According to an ML model of the study of a defect (r²SCAN, against HSE06's band edges, with one trapped carrier's self-interaction removed), As replacing Si in SiC [P63mc] (remark: further charges may be stable) has a ΔH_f of the defect at E_F = E_VBM + E_g/2 in its most favorable growth limit of 1.58 eV.
At the ML-r²SCAN with HSE06 band edges level, C replacing La in RhLaTe [F-43m] (at the defect's most favorable μ limit) (remark: further charges may be stable) shows a formation energy (E_F = E_g/2) of 3.68 eV.